Ti4RhGa3 (Pmm2) | ML-r2SCAN | formation energy -0.57 eV/atom
BaSrSc₂N₂O₂ (P2₁2₁2₁) | ML-r2SCAN | formation energy -2.37 eV/atom
BaMg₃S₃ (Pnma) | ML-r2SCAN | formation energy -1.59 eV/atom
Ga₅Ge₃ (C2/m) | ML-r2SCAN | formation energy 0.08 eV/atom